Output of a DFT surrogate for possibly hypothetical materials

Formula & Theory & Result \\
\hline
Bi–ZnO(000-1) interface & ML-DFT (r2SCAN) & interface energy 1.02 J/m^2 \\
Pt3Sn(111) on YF3(111) (β-YF3 structure) & ML-r2SCAN+rVV10 with HSE06 band edges & n-type barrier height 4.79 eV \\